Calculated results with some random noise added

approximate HSE06 gives Nb on Hf's site next to interstitial H in monoclinic HfO2 a -1/-2 charge-state transition energy above the VBM of 4.94 eV.